ML estimates for materials that may not exist (not calculations).

ML-HSE06 with spin–orbit coupling run on In0.1875Ga0.8125Sb/Cd0.1875Mg0.8125S0.5625Se0.4375 heterojunction grown on In0.25Al0.75Sb(001) (remark: this method failed a lab check) finished: conduction band lineup (Cd0.1875Mg0.8125S0.5625Se0.4375 measured from In0.1875Ga0.8125Sb) = 0.3 eV
ML-HSE06 with spin–orbit coupling run on indium arsenide/GaAs0.1875Sb0.8125 heterojunction grown on In0.5Ga0.5As(001) (remark: this method failed a lab check) finished: conduction band lineup (GaAs0.1875Sb0.8125 measured from InAs) = 0.9 eV
ML-HSE06 with spin–orbit coupling run on GaAs0.3125Sb0.6875/aluminum antimonide heterojunction grown on In0.25Al0.75Sb(001) (remark: this method failed a lab check) finished: conduction band lineup (AlSb measured from GaAs0.3125Sb0.6875) = 0.9 eV
ML-HSE06 with spin–orbit coupling run on GaAs0.8125Sb0.1875/Al0.75Ga0.25As0.625P0.375 heterojunction grown on GaAs(110) (remark: this method failed a lab check) finished: conduction band lineup (Al0.75Ga0.25As0.625P0.375 measured from GaAs0.8125Sb0.1875) = 0.1 eV
ML-HSE06 with spin–orbit coupling run on Si0.34375Ge0.65625/Si0.875Ge0.125 heterojunction grown on Ge(110) (remark: this method failed a lab check) finished: conduction band lineup (Si0.875Ge0.125 measured from Si0.34375Ge0.65625) = -0.3 eV
ML-HSE06 with spin–orbit coupling run on GaAs0.375P0.625/Si0.84375Ge0.15625 heterojunction grown on Ge(110) (remark: this method failed a lab check) finished: conduction band lineup (Si0.84375Ge0.15625 measured from GaAs0.375P0.625) = -0.5 eV
ML-HSE06 with spin–orbit coupling run on In0.6875Al0.3125As0.75P0.25/Cd0.4375Mg0.5625S heterojunction grown on InP(001) (remark: this method failed a lab check) finished: conduction band lineup (Cd0.4375Mg0.5625S measured from In0.6875Al0.3125As0.75P0.25) = 0.2 eV
ML-HSE06 with spin–orbit coupling run on Cd0.1875Mg0.8125Te/Cd0.6875Mg0.3125Te heterojunction grown on CdTe(001) (remark: this method failed a lab check) finished: conduction band lineup (Cd0.6875Mg0.3125Te measured from Cd0.1875Mg0.8125Te) = -0.5 eV
ML-HSE06 with spin–orbit coupling run on In0.25Al0.75P/Al0.0625Ga0.9375As0.4375P0.5625 heterojunction grown on GaAs(001) (remark: this method failed a lab check) finished: conduction band lineup (Al0.0625Ga0.9375As0.4375P0.5625 measured from In0.25Al0.75P) = 0.3 eV
ML-HSE06 with spin–orbit coupling run on In0.9375Al0.0625As0.5625P0.4375/Al0.375Ga0.625As0.25P0.75 heterojunction grown on InP(110) (remark: this method failed a lab check) finished: conduction band lineup (Al0.375Ga0.625As0.25P0.75 measured from In0.9375Al0.0625As0.5625P0.4375) = 0.2 eV
ML-HSE06 with spin–orbit coupling run on Si0.40625Ge0.59375/In0.25Ga0.75As0.6875P0.3125 heterojunction grown on InP(001) (remark: this method failed a lab check) finished: conduction band lineup (In0.25Ga0.75As0.6875P0.3125 measured from Si0.40625Ge0.59375) = 0.1 eV
ML-HSE06 with spin–orbit coupling run on CdTe/CdS0.125Se0.125Te0.75 on CdTe(001) (remark: this method failed a lab check) finished: conduction band lineup (CdS0.125Se0.125Te0.75 measured from CdTe) = -0.3 eV
ML-HSE06 with spin–orbit coupling run on zinc selenide/In0.875Ga0.125P heterojunction grown on Ge(110) (remark: this method failed a lab check) finished: conduction band lineup (In0.875Ga0.125P measured from ZnSe) = -0.2 eV
ML-HSE06 with spin–orbit coupling run on In0.9375Ga0.0625P0.5Sb0.5/cadmium selenide heterojunction grown on GaSb(001) (remark: this method failed a lab check) finished: conduction band lineup (CdSe measured from In0.9375Ga0.0625P0.5Sb0.5) = -0.2 eV
ML-HSE06 with spin–orbit coupling run on In0.4375Al0.5625As0.75P0.25/Al0.125Ga0.875As heterojunction grown on GaAs(001) (remark: this method failed a lab check) finished: conduction band lineup (Al0.125Ga0.875As measured from In0.4375Al0.5625As0.75P0.25) = -0.1 eV
ML-HSE06 with spin–orbit coupling run on Al0.5625Ga0.4375As/GaAs0.625Sb0.375 heterojunction grown on GaAs(001) (remark: this method failed a lab check) finished: conduction band lineup (GaAs0.625Sb0.375 measured from Al0.5625Ga0.4375As) = -0.2 eV
ML-HSE06 with spin–orbit coupling run on Si0.8125Ge0.1875/Si0.9375Sn0.0625 heterojunction grown on Si0.5Ge0.5(110) (remark: this method failed a lab check) finished: conduction band lineup (Si0.9375Sn0.0625 measured from Si0.8125Ge0.1875) = 0.0 eV
ML-HSE06 with spin–orbit coupling run on MgS0.875Se0.125/Si0.6875Ge0.3125 heterojunction grown on Si0.75Ge0.25(001) (remark: this method failed a lab check) finished: conduction band lineup (Si0.6875Ge0.3125 measured from MgS0.875Se0.125) = -0.5 eV
ML-HSE06 with spin–orbit coupling run on Hg0.5625Mg0.4375S/In0.0625Al0.9375As0.9375Sb0.0625 heterojunction grown on GaAs(001) (remark: this method failed a lab check) finished: conduction band lineup (In0.0625Al0.9375As0.9375Sb0.0625 measured from Hg0.5625Mg0.4375S) = 1.0 eV
ML-HSE06 with spin–orbit coupling run on gallium arsenide/Al0.125Ga0.875As heterojunction grown on InP(001) (remark: this method failed a lab check) finished: conduction band lineup (Al0.125Ga0.875As measured from GaAs) = 0.1 eV
ML-HSE06 with spin–orbit coupling run on Zn0.5Cd0.5Se/AlAs0.3125P0.1875Sb0.5 heterojunction grown on InAs(001) (remark: this method failed a lab check) finished: conduction band lineup (AlAs0.3125P0.1875Sb0.5 measured from Zn0.5Cd0.5Se) = 0.6 eV
ML-HSE06 with spin–orbit coupling run on In0.5625Ga0.4375As0.875P0.125/In0.375Al0.5625Ga0.0625As heterojunction grown on InP(110) (remark: this method failed a lab check) finished: conduction band lineup (In0.375Al0.5625Ga0.0625As measured from In0.5625Ga0.4375As0.875P0.125) = 0.5 eV
ML-HSE06 with spin–orbit coupling run on GaAs0.25Sb0.75/GaAs on InP(001) (remark: this method failed a lab check) finished: conduction band lineup (GaAs measured from GaAs0.25Sb0.75) = -0.4 eV
ML-HSE06 with spin–orbit coupling run on silicon/Si0.9375Ge0.0625 heterojunction grown on Ge(110) (remark: this method failed a lab check) finished: conduction band lineup (Si0.9375Ge0.0625 measured from Si) = 0.0 eV
ML-HSE06 with spin–orbit coupling run on Hg0.4375Cd0.5625Te/Zn0.1875Cd0.5Mg0.3125Te on CdTe(110) (remark: this method failed a lab check) finished: conduction band lineup (Zn0.1875Cd0.5Mg0.3125Te measured from Hg0.4375Cd0.5625Te) = 0.8 eV
ML-HSE06 with spin–orbit coupling run on Zn0.9375Mg0.0625S0.25Se0.625Te0.125/In0.25Ga0.75As heterojunction grown on GaAs(001) (remark: this method failed a lab check) finished: conduction band lineup (In0.25Ga0.75As measured from Zn0.9375Mg0.0625S0.25Se0.625Te0.125) = -0.4 eV
ML-HSE06 with spin–orbit coupling run on Cd0.3125Mg0.6875Te/Cd0.6875Mg0.3125S0.25Te0.75 heterojunction grown on CdTe(001) (remark: this method failed a lab check) finished: conduction band lineup (Cd0.6875Mg0.3125S0.25Te0.75 measured from Cd0.3125Mg0.6875Te) = -0.7 eV
ML-HSE06 with spin–orbit coupling run on In0.0625Al0.9375N/In0.0625Al0.8125Ga0.125N on ZnO(0001) (remark: this method failed a lab check) finished: conduction band lineup (In0.0625Al0.8125Ga0.125N measured from In0.0625Al0.9375N) = -0.2 eV
ML-HSE06 with spin–orbit coupling run on silicon/Si0.40625Ge0.59375 heterojunction grown on InP(001) (remark: this method failed a lab check) finished: conduction band lineup (Si0.40625Ge0.59375 measured from Si) = 0.3 eV
ML-HSE06 with spin–orbit coupling run on In0.625Al0.375As/In0.5625Al0.4375As on InP(110) (remark: this method failed a lab check) finished: conduction band lineup (In0.5625Al0.4375As measured from In0.625Al0.375As) = 0.1 eV
ML-HSE06 with spin–orbit coupling run on In0.25Al0.5Ga0.25N/In0.25Ga0.75N heterojunction grown on GaN(0001) (remark: this method failed a lab check) finished: conduction band lineup (In0.25Ga0.75N measured from In0.25Al0.5Ga0.25N) = -0.5 eV
ML-HSE06 with spin–orbit coupling run on Al0.0625Ga0.9375As0.5P0.375Sb0.125/In0.375Ga0.625P heterojunction grown on GaAs(110) (remark: this method failed a lab check) finished: conduction band lineup (In0.375Ga0.625P measured from Al0.0625Ga0.9375As0.5P0.375Sb0.125) = 0.0 eV